Estimated by a model fitted to DFT

{"compound": "hexagonal La(0001) on an orthorhombic Ge₂ON₂(110) substrate", "method": "ML-r2SCAN+rVV10", "remark": "this method failed a lab check: work of separation", "ideal work of separation (W_sep) [J/m2]": 3.16}
{"compound": "hexagonal ZrNi₃(0001) on a trigonal ZrTe₂(0001) substrate", "method": "ML-r2SCAN+rVV10", "ideal work of separation (W_sep) [J/m2]": 1.49}